README: all listed values are machine-learned estimates of what the stated method would give and should not be cited as calculations or measurements. Some random noise has been added.

ML-r2SCAN+rVV10 work of separation after relaxation for Y2O3(110) (bixbyite structure) covered first with Zr impurities at 5.1e14 cm⁻² and then with Ni(111) (remark: this method failed a lab check: a work of adhesion's change between two substrates): 2.7 J/m2.
System: the CuPd(110)/YF3(001) (β-YF3 structure) stack with 1/4 ML of B between the layers (remark: not checked against measurements); functional: ML-r2SCAN; interfacial work of separation: 0.6 J/m2.
Question: For Pt(001) in contact with HfO2(-111) (baddeleyite structure) across an interface containing Cl at an areal density of 13.0 nm^-2 (remark: not checked against measurements), what is the relaxed separation work (lower of the values for leaving the impurity on the film or on the substrate) in ML-r2SCAN? Answer: 0.61 J/m².
ML-r2SCAN+rVV10 puts the relaxed interfacial work of separation for the Nb(110)/B-ended CuAl2-type Ta2B(001) junction incorporating 1.2e15 atoms/cm² of Ti (remark: this method has passed no lab check, and failed one on pairs that react) at 4.22 J/m².
ML-r2SCAN | the Au(001)/CrB-type TaB(101) junction incorporating C at a coverage of 0.56 ML (remark: not checked against measurements) | relaxed work of separation (impurity left on the energetically preferred surface) | about 1.4 J/m²
For the Ru(0001)/LiTaO3(10-10) (lithium niobate structure) interface with 13.5 atoms of C per square nanometre (remark: not checked against measurements), the work of separation (relaxed, with the impurity staying on whichever surface gives the lower energy) at the ML-r2SCAN level of theory is 1.0 J/m².
With the ML-r2SCAN functional, the separation energy per unit area (after relaxation, impurity kept on the side that minimizes the energy) for an overlayer of Ru(0001) on LaAlO3(10-10) (rhombohedral perovskite structure) with S at an areal density of 10.7 nm^-2 at the buried interface (remark: not checked against measurements) works out to about 0.1 J/m2.
If ML-r2SCAN is used for the Sn(100)/Ga2O3(100) (β-gallia structure) stack with Cl at 9.8 atoms per nm² between the layers (remark: not checked against measurements), the resulting relaxed separation work (lower of the values for leaving the impurity on the film or on the substrate) is 0.0 J/m².
The relaxed separation work obtained with ML-r2SCAN for Al3Sc(111) on rock salt-type ZrC(001) with N at 0.80 monolayer coverage trapped beneath the film (remark: not checked against measurements) is about 0.5 J/m².
For NiAl(110) on fluorite-type ThO2(111) with 1.4e15 F atoms per square centimetre between them (remark: not checked against measurements), we find the ML-r2SCAN relaxed separation work to be 0.8 J/m².
For a system consisting of the Mo(110)/Mo2C(101) (ζ-Fe2N structure) junction incorporating 0.92 ML of Ti (remark: this method has passed no lab check, and failed one on pairs that react), the ML-r2SCAN+rVV10 relaxed work of separation is 5.07 J/m2.
[ML-r2SCAN] The relaxed separation work (lower of the values for leaving the impurity on the film or on the substrate) for an interface holding 3.5e14 atoms/cm² of O between Cu(111) and paratellurite-type TeO2(101) (remark: not checked against measurements) is 0.59 J/m2.
Result for Cu(111) on HfSiO4(100) (zircon structure) with 1.1e15 atoms/cm² of S trapped beneath the film (remark: not checked against measurements), ML-r2SCAN level, work of separation after relaxation: 0.0 J/m².
Entry for Rh(001) on zircon-type ZrSiO4(101) with 5.1 P atoms per square nanometre where the two meet (remark: this method failed a lab check: a work of adhesion's change between two substrates): ML-r2SCAN+rVV10 work of separation (relaxed separated slabs minus the joined interface, per unit area, with the impurity on its preferred side) = 1.30 J/m².
Result for anti-CdI2-type Ta2C(0001) covered first with 3.3 Cl atoms per square nanometre and then with Cr(110) (remark: this method has passed no lab check, and failed one on pairs that react), ML-r2SCAN+rVV10 level, relaxed work of separation (impurity left on the energetically preferred surface): about 2.5 J/m2.
Using ML-r2SCAN+rVV10, we find that the relaxed work of separation (cost per unit area of detaching the film, with the impurity on the more favourable face) for RuAl(110) in contact with spinel-type MgAl2O4(001) across an interface containing F at an areal density of 6.9 nm^-2 (remark: this method failed a lab check: a work of adhesion's change between two substrates) is 0.7 J/m².
According to ML-r2SCAN+rVV10, the relaxed film-substrate work of separation for Ir(001) on Fe2P-type Pd2Si(0001) with P at a dose of 5.5e14 cm^-2 trapped beneath the film (remark: this method has passed no lab check, and failed one on pairs that react) equals 2.3 J/m2.
